Learned estimates of DFT results for materials that may not exist (not first-principles results):

crystal & functional & remark & φ$_{Bn}$ [eV] \\
\hline
Pm$\bar{3}$n W(110)/Pnma YScO$_{3}$(110) & ML-r2SCAN+rVV10 with HSE06 band edges & this method failed a lab check & 2.36 \\